Crystal; Method; Remark; Work of separation [J/m²]
WC-type MoP (0001)/orthorhombic LaRh (010); ML-r²SCAN+rVV10; this method failed a lab check; 3.00
Na(110) on Y2SiO5(−111) (X2 oxyorthosilicate structure); ML-r²SCAN+rVV10; this method failed a lab check; 0.65